Estimated by a model fitted to DFT

We ran ML-estimated HSE06 hybrid DFT on Ga on O's site next to Zr on Al's site in theta-Al2O3 [C2/m] and found that its association energy (Ga_O′ + Zr_Al^{•} ⇌ (Ga_O-Zr_Al)^{×}, energy released on pairing) is 1.4 eV.
We ran ML-r2SCAN meta-GGA on As migration by the interstitial mechanism in SiC [P63mc] (4H, charge -1) and found that its migration barrier is 1.69 eV.
We ran surrogate r2SCAN meta-GGA on As migration by the interstitial mechanism in ZrO2 [P42/nmc] (tetragonal, charge +1) and found that its migration barrier is 1.38 eV.
When a pair made of substitutional P on the Mg site and an interstitial Co atom in MgO [#225] is calculated with surrogate HSE06 hybrid DFT (remark: shallow levels aren't counted), the (+/2+) defect level above the top of the valence band is 4.43 eV.
We ran ML-HSE06 hybrid DFT on F on O's site next to Ta on Zr's site in HfZrO4 [Pc] (an ordered alloy) (remark: shallow levels aren't counted) and found that its (5-/4-) defect level above the top of the valence band is 5.54 eV.
We ran estimated HSE06 hybrid DFT on a pair made of substitutional Ag on the Hf site and substitutional Sr on the Hf site in monoclinic HfO2 [#14] and found that its association energy (Ag_Hf′ + Sr_Hf′′ ⇌ (Ag_Hf-Sr_Hf)′′′, energy released on pairing) is 0.49 eV.
We ran surrogate HSE06 hybrid DFT on a pair made of substitutional Mg on the La site and substitutional Zn on the La site in hexagonal La2O3 and found that its association energy (E_F at the CBM, energy released on pairing) is 0.01 eV.
We ran ML-predicted r2SCAN meta-GGA on vacancy-assisted diffusion of substitutional Ga on In sites in In2O3 [#206] (bixbyite, 3- charge state) and found that its migration barrier is 2.12 eV.
We ran ML-estimated HSE06 hybrid DFT on a pair made of substitutional B on the Mo site and substitutional P on the S site in 2H-MoS2 (remark: shallow levels aren't counted) and found that its (2-/-) defect level above the top of the valence band is 0.94 eV.
When Na on Si's site next to S on O's site in Si2N2O [Cmc21] is calculated with ML-HSE06 hybrid DFT, the association energy (Na_Si′′ + S_O^{×} ⇌ (Na_Si-S_O)′′, energy released on pairing) is 1.69 eV.
We ran ML-HSE06 hybrid DFT on a pair made of substitutional P on the O site and substitutional W on the Si site in hafnon (HfSiO4) and found that its association energy (P_O′ + W_Si′′ ⇌ (P_O-W_Si)′′′, energy released on pairing) is 0.36 eV.
We ran estimated HSE06 hybrid DFT on a pair made of substitutional In on the Sn site and substitutional S on the O site in rutile SnO2 [#136] and found that its association energy (neutral pair from neutral constituents, energy released on pairing) is 1.22 eV.
When a pair made of substitutional Hf on the Ga site and the Ga self-interstitial in zinc-blende GaAs [#216] is calculated with ML-estimated HSE06 hybrid DFT (remark: shallow levels aren't counted), the (2+/4+) defect level above the top of the valence band is 0.05 eV.
When a pair made of substitutional P on the Sr site and the Sr vacancy in antiferrodistortive SrTiO3 is calculated with ML-predicted HSE06 hybrid DFT, the association energy (P_Sr^{•} + V_Sr′′ ⇌ (P_Sr-V_Sr)′, energy released on pairing) is 0.26 eV.